Machine-learning estimates, not calculations

hexagonal cobalt(10-10) deposited on cubic lanthanum monotelluride (100) / ML-estimated r2SCAN+rVV10 / work of separation: 2.06 J m⁻²
cubic cobalt monosilicide (110) deposited on tetragonal PdHg(101) / ML-estimated r2SCAN+rVV10 / work of separation: 2.3 J m⁻²
rock-salt indium monotelluride (110) deposited on rutile iridium oxide (110) / ML-estimated r2SCAN+rVV10 / work of separation: 1.8 J m⁻²
cubic calcium oxide (100) deposited on chalcopyrite CaGeN2(001) / ML-estimated r2SCAN+rVV10 / work of separation: 0.97 J m⁻²
bcc molybdenum(110) deposited on AuCu3-type TmIn3(110) / ML-estimated r2SCAN+rVV10 / work of separation: 3.1 J m⁻²
hexagonal praseodymium(0001) deposited on rhombohedral RbPrSe2(0001) / ML-estimated r2SCAN+rVV10 (remark: this method failed a lab check: work of separation) / work of separation: 0.32 J m⁻²
trigonal Ti3O(0001) deposited on α2-Ti3Al(0001) / ML-estimated r2SCAN+rVV10 / work of separation: 4.7 J m⁻²
fluorite-type PtIn2(111) deposited on stannite silver zinc tin sulfide (001) / ML-estimated r2SCAN+rVV10 (remark: this method failed a lab check: work of separation) / work of separation: 0.92 J m⁻²
trigonal cadmium metaarsenate (10-11) deposited on triclinic Te3SeO8(001) / ML-estimated r2SCAN+rVV10 / work of separation: 0.65 J m⁻²
Fm-3m LaMg3(110) on P-6m2 NbN(10-10) / ML-estimated r2SCAN+rVV10 / work of separation: 2.58 J m⁻²
orthorhombic cobalt monoboride (210) deposited on cubic silicon(110) / ML-estimated r2SCAN+rVV10 (remark: this method failed a lab check: work of separation) / work of separation: 3.28 J m⁻²
Fddd TiGe2(111) on P-6m2 TaN(11-20) / ML-estimated r2SCAN+rVV10 / work of separation: 2.73 J m⁻²